Estimated by a model fitted to DFT

We ran ML-predicted r2SCAN on vacancy-assisted F on Si sites (with V_Si) with charge -1 in Si (diamond-cubic) and found that its migration barrier is 1.85 eV.

When substitutional Te on the O sublattice diffusing with a O vacancy, q = +2 in monoclinic HfO2 is calculated with ML-r2SCAN, the rate-limiting migration barrier is 2.92 eV.

We ran ML-predicted r2SCAN on Cd migration by the interstitial mechanism in YF3 in Pnma (orthorhombic, charge 0) and found that its rate-limiting migration barrier is 0.94 eV.

When the Ta_Cd–V_Cd complex carrying total charge -1 in zinc-blende CdTe is calculated with ML-predicted HSE06, the hopping barrier for long-range diffusion is 1.52 eV.

When Sb substituting Ga and migrating via a Ga vacancy, q = -1 in GaP in F-43m (zinc-blende) is calculated with surrogate HSE06, the migration barrier is 2.39 eV.

We ran ML-r2SCAN on Sn in interstitial configuration in the +2 charge state in bixbyite In2O3 and found that its diffusion barrier is 1.41 eV.

When Li_Al + V_Al complex with charge -5 in Al2O3 in R-3c (corundum) is calculated with ML-estimated HSE06, the migration enthalpy is 2.13 eV.

When Pt_i in charge state +2 in C (diamond-cubic) is calculated with surrogate HSE06, the migration enthalpy is 4.5 eV.